Compound  Theory  Remark  Ideal work of separation [J m-2]
Pm-3m TlCl(110)/Immm LiC(011) interface  ML-r2SCAN+rVV10  this method failed a lab check  0.43
Fm-3m Cu(110)/R-3m KNdTe₂(10-11) interface  ML-r2SCAN+rVV10  this method failed a lab check  0.98
P2/c ScNbO₄(010)/P6₃/mmc AuSn(10-10) interface  ML-r2SCAN+rVV10  this method failed a lab check  0.56
P4/nmm PrOBr(001)/I4/mcm Ir₃Si(101) interface  ML-r2SCAN+rVV10  this method failed a lab check  0.54